ML-DFT-r2SCAN predicts that Au2TiIr3 (Cmmm) has a lowest plasma frequency of 3.54 eV. ML-DFT-r2SCAN predicts that Sr4Pt2Ga3 (C2/m) has a lowest plasma frequency of 2.25 eV. ML-DFT-r2SCAN gives MgIn2PdSn2 (Ibam) a lowest plasma frequency of 4.20 eV. ML-r²SCAN+rVV10 gives Ba2Pd4InBi3 (R3m) a lowest plasma frequency of 2.28 eV. ML-DFT-r2SCAN gives Nb2Fe3Ru3 (Pmmm) a lowest plasma frequency of 3.37 eV. ML-r²SCAN+rVV10 predicts that Cu3CdSbS5 (Pm) has a lowest plasma frequency of 0.50 eV. ML-DFT-r2SCAN gives Mn14V12RuRh5 (P-3) a lowest plasma frequency of 2.30 eV. ML-DFT-r2SCAN predicts that Hf2CoSc5 (Pbam) has a lowest plasma frequency of 1.56 eV. ML-r²SCAN+U gives La7Ce11Mn8AgO43 (P1) a lowest plasma frequency of 0.12 eV. ML-DFT-r2SCAN gives BaCaGe3 (Cmmm) a lowest plasma frequency of 1.76 eV. ML-DFT-r2SCAN gives Sr5P5Sn (P-6m2) a lowest plasma frequency of 0.89 eV. ML-DFT-r2SCAN gives WNiRu (Cmcm) a lowest plasma frequency of 3.09 eV. ML-DFT-r2SCAN predicts that Sc6Si7PRh4O2 (P-3m1) has a lowest plasma frequency of 1.47 eV. ML-DFT-r2SCAN gives K2Mn2AlAg3Pt9Au4 (C2/m) a lowest plasma frequency of 2.12 eV. ML-DFT-r2SCAN predicts that Ca2IrSnN (P4/mmm) has a lowest plasma frequency of 4.63 eV. ML-DFT-r2SCAN predicts that Ca4Zr4InPt6Au (Pmm2) has a lowest plasma frequency of 2.04 eV. ML-DFT-r2SCAN gives Ti3Zn2Al (P4/mmm) a lowest plasma frequency of 2.59 eV. ML-DFT-r2SCAN predicts that Ca2SiNC (P21/m) has a lowest plasma frequency of 0.83 eV. ML-DFT-r2SCAN gives NbAu3Ga2 (P4/mmm) a lowest plasma frequency of 5.03 eV. ML-DFT-r2SCAN gives AlSi3Pt4 (Pmmm) a lowest plasma frequency of 3.83 eV. ML-DFT-r2SCAN gives Pd8AuP2 (C2/m) a lowest plasma frequency of 3.56 eV. ML-DFT-r2SCAN predicts that Zr6Sn2Pd2Rh3 (Cmcm) has a lowest plasma frequency of 1.76 eV. ML-DFT-r2SCAN gives SrNi2Zn (R-3m) a lowest plasma frequency of 2.84 eV. ML-DFT-r2SCAN predicts that CaCuZnMnSe4 (I-4) has a lowest plasma frequency of 1.14 eV. ML-DFT-r2SCAN gives Hf4NiOs3Pd3Ru3 (P42/mcm) a lowest plasma frequency of 2.97 eV. ML-DFT-r2SCAN predicts that B6Sn7 (R-3m) has a lowest plasma frequency of 3.22 eV. ML-DFT-r2SCAN gives CrTiB4 (P6/mmm) a lowest plasma frequency of 3.70 eV. ML-DFT-r2SCAN gives La8GaSn2 (C2/m) a lowest plasma frequency of 1.83 eV. ML-r²SCAN+rVV10 gives Pd5ZnAl2 (Pbam) a lowest plasma frequency of 3.40 eV. ML-DFT-r2SCAN predicts that HfRu4Ag2As (C2/m) has a lowest plasma frequency of 2.63 eV. ML-DFT-r2SCAN predicts that Mn2VBi (P4/mmm) has a lowest plasma frequency of 3.32 eV. ML-DFT-r2SCAN predicts that CuPt7Ge2 (I4/mmm) has a lowest plasma frequency of 4.30 eV.